Formula; Space group; Functional; ω_p [eV]
Sr16Ti8O31; P-1; ML-r2SCAN+U; 1.04